Neural-network predictions for possibly hypothetical materials (not calculations):

We ran ML-r2SCAN+rVV10, quasi-harmonic to first order on Sr9Be4Zn3O16 [Pna21] and found that its average linear CTE at 300 K (r2SCAN) is 10.4 10⁻⁶/K.
We ran ML-r2SCAN, quasi-harmonic to first order on La2Si15SnIr6 [P2_13, cubic] and found that its average linear CTE at 300 K (r2SCAN) is 6.8 10⁻⁶/K.
When Sr3LaGa4O12 [P2_1, monoclinic] is calculated with ML-r2SCAN, quasi-harmonic to first order, the average linear CTE at 300 K (r2SCAN) is 9.9 10⁻⁶/K.
We ran ML-r2SCAN, quasi-harmonic to first order on Ta2Mn4Ga3Pt12W [Pm, monoclinic] and found that its average linear CTE at 300 K (r2SCAN) is 9.6 10⁻⁶/K.
We ran ML-r2SCAN, quasi-harmonic to first order on HfZrFeCu [Pmm2, orthorhombic] and found that its average linear CTE at 300 K (r2SCAN) is 9.2 10⁻⁶/K.
When TlO2 [Pnnm, orthorhombic] is calculated with ML-r2SCAN, quasi-harmonic to first order, the average linear CTE at 300 K (r2SCAN) is 10.2 10⁻⁶/K.
We ran ML-r2SCAN, quasi-harmonic to first order on Sc4InC2As [P-6m2] and found that its average linear CTE at 300 K (r2SCAN) is 10.1 10⁻⁶/K.
When Na2HfMoO6 [P2_1/c, monoclinic] is calculated with ML-r2SCAN, quasi-harmonic to first order, the average linear CTE at 300 K (r2SCAN) is 12.7 10⁻⁶/K.
We ran ML-r2SCAN, quasi-harmonic to first order on K3EuSb2O6 [P-3m1, trigonal] and found that its average linear CTE at 300 K (r2SCAN) is 15.5 10⁻⁶/K.
We ran ML-r²SCAN on Zr6CoPd [C2/m, monoclinic] and found that its α_V/3 at 300 K is 8.1 10⁻⁶/K.
When Sc2Ta2Cu3Si2O15 [P-1, triclinic] is calculated with ML-r²SCAN, the α_V/3 at 300 K is 5.4 10⁻⁶/K.
When Zr2Al3Si [P4mm, tetragonal] is calculated with ML-r2SCAN, quasi-harmonic to first order, the average linear CTE at 300 K (r2SCAN) is 9.4 10⁻⁶/K.
We ran ML-r2SCAN, quasi-harmonic to first order on FeC [Fd-3m, cubic] and found that its average linear CTE at 300 K (r2SCAN) is 6.4 10⁻⁶/K.
When LaFe3N4 [R-3m, rhombohedral] is calculated with ML-r2SCAN, quasi-harmonic to first order, the average linear CTE at 300 K (r2SCAN) is 7.1 10⁻⁶/K.
When Ir3Si2 [P-3m1] is calculated with ML-r2SCAN, quasi-harmonic to first order, the average linear CTE at 300 K (r2SCAN) is 6.8 10⁻⁶/K.
When Mg2Ni3Ge [P6_3/mmc, hexagonal] is calculated with ML-r2SCAN, quasi-harmonic to first order, the average linear CTE at 300 K (r2SCAN) is 13.0 10⁻⁶/K.